Estimates, from a fitted model

# ML-estimated mean atomic volume [Å³]; ML-estimated coefficient of thermal expansion [10⁻⁶/K]; ML-estimated Debye characteristic temperature [kelvin]; ML-estimated heat conductivity [W m⁻¹ K⁻¹]
Al₃Ag₄Ge₃BrO₁₂, 15.45 5.5 300 1.3
CrOBr₃, 24.3 22 167 1.3
TeP₂SeCl₁₈, 27.8 31 156 0.67
TmGaB₄, 10.31 8 616 32
PbH₆C₂SAgF₂, 11.92 26 197 0.74
monoclinic Na₂VZnF₇ (C2/c, monoclinic), 12.68 16 387 2.0
SrPrMnIrO₆, 12.43 9 372 2.5
Al₁.₉₉Zn₀.₇₄Co₀.₁₆₂Cu₀.₀₈Sn₀.₀₁₈O₄, 9.52 7.0 737 7.5